Surrogate-model predictions

[ML-estimated HSE06] GaAs, As-site S next to Ga-site Ti: Eb (neutral pair from neutral constituents, isolated defects minus complex) = 0.3 eV
[ML-estimated HSE06] tetragonal SrTiO3 (space group #140), Sr-site Al next to Sr-site Si: Eb (Al_Sr^• + Si_Sr^× ⇌ (Al_Sr–Si_Sr)^•, isolated defects minus complex) = 0.25 eV
[ML-predicted HSE06] GaP, P-site O next to an interstitial Mn atom: Eb (O_P^× + Mn_i^× ⇌ (O_P–Mn_i)^×, isolated defects minus complex) = 1.3 eV
[ML-estimated HSE06] 4H-SiC (space group #186), Si-site Mg next to an interstitial vanadium atom: Eb (Mg_Si′ + vanadium_i^•• ⇌ (Mg_Si–vanadium_i)^•, isolated defects minus complex) = 3.02 eV
[ML-estimated HSE06] diamond (C), Cl at a substitutional site next to an interstitial vanadium atom: Eb (neutral pair from neutral constituents, isolated defects minus complex) = 4.79 eV
[ML-HSE06] β-Si3N4, Si-site Al next to an interstitial O atom: Eb (Al_Si′ + O_i^× ⇌ (Al_Si–O_i)′, isolated defects minus complex) = 0.37 eV
[ML-HSE06] ferroelectric orthorhombic HfO2, Hf-site Li next to an interstitial Ni atom: Eb (n-type limit, EF = Ec, isolated defects minus complex) = -0.07 eV
[ML-HSE06] sapphire (Al2O3), vacant Al site next to an interstitial Cu atom: Eb (Va_Al′′′ + Cu_i^•• ⇌ (Va_Al–Cu_i)′, isolated defects minus complex) = 4.11 eV
[ML-HSE06] alpha-quartz SiO2 (space group P3221), N on O's site next to Si on O's site: Eb (N_O′ + Si_O^× ⇌ (N_O–Si_O)′, isolated defects minus complex) = 1.45 eV
[estimated HSE06] AlN, N-site S next to an interstitial Cr atom: Eb (n-type limit, EF = Ec, isolated defects minus complex) = 0.9 eV
[surrogate HSE06] anatase TiO2, O-site F next to O-site Si: Eb (EF = Ev + Eg/2, isolated defects minus complex) = -0.45 eV
[ML-estimated HSE06] h-BN (space group #194), N-site Ga next to B-site Mg: Eb (Ga_N^• + Mg_B^× ⇌ (Ga_N–Mg_B)^•, isolated defects minus complex) = 4.27 eV
[ML-estimated HSE06] cubic BAs (space group #216), As-site Br next to a vacant B site: Eb (Br_As^•• + Va_B′ ⇌ (Br_As–Va_B)^•, isolated defects minus complex) = 2.52 eV
[ML-estimated HSE06] hafnon (HfSiO4), Si-site Ge next to Hf-site Ti: Eb (p-type limit, EF = Ev, isolated defects minus complex) = 0.05 eV
[estimated HSE06] AlAs, Al-site Cu next to a vacant Al site: Eb (Cu_Al′′ + Va_Al′ ⇌ (Cu_Al–Va_Al)′′′, isolated defects minus complex) = -0.3 eV
[estimated HSE06] monoclinic ZrO2 (space group #14), vacant O site next to an interstitial K atom: Eb (Va_O′ + K_i^× ⇌ (Va_O–K_i)′, isolated defects minus complex) = 1.06 eV
[surrogate HSE06] InGaZnO4 (space group #10), In-site Be next to antisite Ga on the Zn sublattice, ordered alloy structure: Eb (Be_In′ + Ga_Zn^• ⇌ (Be_In–Ga_Zn)^×, isolated defects minus complex) = 0.45 eV
[surrogate HSE06] zinc-blende InP (space group F-43m), Be on In's site next to Ga on P's site: Eb (Be_In′ + Ga_P^• ⇌ (Be_In–Ga_P)^×, isolated defects minus complex) = 0.91 eV
[ML-estimated HSE06] β-Ga2O3 (space group C2/m), Mo on Ga's site next to Sn on Ga's site: Eb (Mo_Ga^•• + Sn_Ga^• ⇌ (Mo_Ga–Sn_Ga)^•••, isolated defects minus complex) = -0.72 eV
[ML-predicted HSE06] zinc-blende ZnS (space group F-43m), Lu on Zn's site next to Y on Zn's site: Eb (n-type limit, EF = Ec, isolated defects minus complex) = 0.49 eV
[surrogate HSE06] cubic Sc2O3 (space group #206), Sc-site Al next to Sc-site Fe: Eb (Al_Sc^× + Fe_Sc′ ⇌ (Al_Sc–Fe_Sc)′, isolated defects minus complex) = 0.15 eV
[ML-predicted HSE06] ordered Hf0.5Zr0.5O2 (space group #7), Hf-site B next to an interstitial N atom, ordered alloy structure: Eb (n-type limit, EF = Ec, isolated defects minus complex) = 0.37 eV
[estimated HSE06] Si2N2O (space group Cmc21), B on Si's site next to Ca on Si's site: Eb (B_Si′ + Ca_Si′ ⇌ (B_Si–Ca_Si)′′, isolated defects minus complex) = 0.31 eV
[ML-predicted HSE06] zinc-blende ZnSe (space group F-43m), Sr on Zn's site next to interstitial H: Eb (EF = Ev + Eg/2, isolated defects minus complex) = 0.31 eV
[estimated HSE06] cubic CaF2, Ca-site As next to Ca-site Zn: Eb (As_Ca′′ + Zn_Ca^× ⇌ (As_Ca–Zn_Ca)′′, isolated defects minus complex) = 0.81 eV
[ML-estimated HSE06] diamond-cubic Ge (space group Fd-3m), Mg on Ge's site next to interstitial Ni: Eb (p-type limit, EF = Ev, isolated defects minus complex) = 0.82 eV
[estimated HSE06] alpha-quartz GeO2, O-site N next to Ge-site Na: Eb (N_O^× + Na_Ge′′′ ⇌ (N_O–Na_Ge)′′′, isolated defects minus complex) = 0.01 eV
[estimated HSE06] zinc blende Si0.5Ge0.5 (space group #216), interstitial Co atom next to an interstitial H atom, ordered alloy structure: Eb (Co_i^• + H_i^• ⇌ (Co_i–H_i)^••, isolated defects minus complex) = -0.09 eV
[ML-estimated HSE06] Si, Ag at a substitutional site next to Zn at a substitutional site: Eb (Ag_Si^× + Zn_Si′ ⇌ (Ag_Si–Zn_Si)′, isolated defects minus complex) = 1.69 eV
[ML-HSE06] rutile SnO2, interstitial Be atom next to an interstitial Mn atom: Eb (Be_i^•• + Mn_i^× ⇌ (Be_i–Mn_i)^••, isolated defects minus complex) = 0.39 eV
[ML-estimated HSE06] bixbyite In2O3, O-site F next to O-site Se: Eb (F_O^• + Se_O^× ⇌ (F_O–Se_O)^•, isolated defects minus complex) = 0.18 eV
[estimated HSE06] GaN, N-site Si next to an interstitial C atom: Eb (Si_N^• + C_i^• ⇌ (Si_N–C_i)^••, isolated defects minus complex) = 2.02 eV